Surrogate-model predictions

Task: estimate the ML-estimated HSE06 result for a complex of germanium replacing a carbon atom and sodium in place of one silicon atom in 4H-SiC.
Answer: binding energy (positive if they attract) (Ge_C(0) + Na_Si(0) → Ge_C–Na_Si(0)) 1.2 eV